Properties predicted by machine learning for materials that may not exist (not calculations).

| crystal | space group | theory | result |
|---|---|---|---|
| Hf10Cr7N6 | P63/mmc | ML-r²SCAN | formation enthalpy -0.97 eV/atom |
| Ho3BiO6 | R-3m | ML-r²SCAN | directionally averaged lattice thermal conductivity κl at room temperature for a monoisotopic composition (Peierls–Boltzmann equation, r2SCAN) 2.71 W/mK |